Estimates from a network trained on simulations for known or invented materials (not calculations)

Calculations on interstitial S in MgS [Fm-3m] (in the growth that favours it most) with ML-r2SCAN with HSE06 band edges (remark: further charges may be stable) yield a defect formation energy at mid-gap of 2.56 eV.
Calculations on S on Cu's site in TiIn3Cu6Si5S18 [R3] (in the growth that favours it most) with ML-r2SCAN+rVV10 with HSE06 band edges (remark: further charges may be stable) yield a defect formation energy at mid-gap of 2.04 eV.
With ML-r2SCAN with HSE06 band edges, we obtain for C_O in Ba4Ge4O11 [Pmc21] (growth conditions giving the lowest defect formation energy) (remark: further charges may be stable) a defect formation energy at mid-gap of 4.09 eV.
Calculations on Be_B in BaB2O4 [Imma] (growth conditions giving the lowest defect formation energy) with ML-r2SCAN with HSE06 band edges (remark: further charges may be stable) yield a defect formation energy at mid-gap of -0.10 eV.
Calculations on Vac_Zn in ordered Hg0.25Zn0.75Se [Pmn21] (growth conditions giving the lowest defect formation energy) with ML-r2SCAN+rVV10 with HSE06 band edges (remark: further charges may be stable) yield a defect formation energy at mid-gap of 1.11 eV.
With ML-r2SCAN with HSE06 band edges, we obtain for interstitial O in ZrGeO4 [Cmmm] (in the growth that favours it most) (remark: further charges may be stable) a defect formation energy at mid-gap of 3.25 eV.
With an ML model of the study of a defect (r2SCAN, against HSE06's band edges), we obtain for interstitial F in KLiNb2O4 [P-3m1] (remark: further charges may be stable) an E_form (mid-gap Fermi level, growth conditions favoring the defect) of 3.10 eV.
With an ML model of the study of a defect (r2SCAN, against HSE06's band edges), we obtain for N vacancy in Sr3In3Al4SnSbN12 [P1] (remark: further charges may be stable) an E_form (mid-gap Fermi level, growth conditions favoring the defect) of 1.28 eV.
Calculations on As on Ga's site in InGaAs2 [R3m] (in the growth that favours it most) with ML-r2SCAN with HSE06 band edges (remark: further charges may be stable) yield a defect formation energy at mid-gap of 1.20 eV.
Calculations on S on Sc's site in ZnScSbTe [R3m] (in the growth that favours it most) with ML-r2SCAN+rVV10 with HSE06 band edges (remark: further charges may be stable) yield a defect formation energy at mid-gap of 2.43 eV.
Calculations on Se vacancy in BeGe3Se4 [P-43m] (in the growth that favours it most) with ML-r2SCAN with HSE06 band edges (remark: further charges may be stable) yield a defect formation energy at mid-gap of 1.91 eV.
With ML-r2SCAN with HSE06 band edges, we obtain for As on Pt's site in Sr3As6Pt4O26 [P-62m] (in the growth that favours it most) (remark: further charges may be stable) a defect formation energy at mid-gap of 0.79 eV.
With ML-r2SCAN with HSE06 band edges, we obtain for H_i in Sr2TeF2 [I4/mmm] (growth conditions giving the lowest defect formation energy) (remark: further charges may be stable) a defect formation energy at mid-gap of 2.02 eV.
Calculations on Vac_Se in Hg3Te2Se [C2] (growth conditions giving the lowest defect formation energy) with ML-r2SCAN+rVV10 with HSE06 band edges (remark: further charges may be stable) yield a defect formation energy at mid-gap of 0.85 eV.
Calculations on Vac_Ba in Ba3Sn2O7 [Fmm2] (growth conditions giving the lowest defect formation energy) with ML-r2SCAN with HSE06 band edges (remark: further charges may be stable) yield a defect formation energy at mid-gap of 2.58 eV.
With ML-r2SCAN+rVV10 with HSE06 band edges, we obtain for Li_Hg in HgGa4Sb4Te [R3m] (growth conditions giving the lowest defect formation energy) (remark: further charges may be stable) a defect formation energy at mid-gap of 0.31 eV.